At the ML-r2SCAN+U level, BiVTeO6 in Cc, no. 9 (300 K) shows a lattice thermal conductivity κl in the c direction of 1.68 W/m-K.

At the ML-r2SCAN+rVV10 level, Mg2Be5Zn5S12 in P-4m2, no. 115 (300 K) shows a lattice thermal conductivity κl in the c direction of 12.7 W/m-K.